Right, the ML-estimated band gap of AgAlSeS (I-42d, No. 122) is 2.90 eV.